Machine-learning estimates, not calculations

crystal, theory, remark, work of separation (WoS) [J/m2]
C2/c vanadium tetrasulfide (111̄)/F4̄3m indium antimonide (111)A, ML-predicted r2SCAN+rVV10, -, 0.39
Pm3̄m TbMg (100)/Fm3̄m sodium hydride (100), ML-predicted r2SCAN+rVV10, this method failed a lab check: work of separation, 0.85